{"formula": "cubic La2O3(110)/tetragonal Sr3SiO5(101) stack", "xc": "ML-r2SCAN+rVV10", "interface dipole [eV]": -0.9}
{"formula": "C15H13NS3", "sg": "P-1", "xc": "ML-r2SCAN+rVV10 shifted to the HSE06 gap", "predicted absorption onset energy minus bandgap [eV]": 0.06}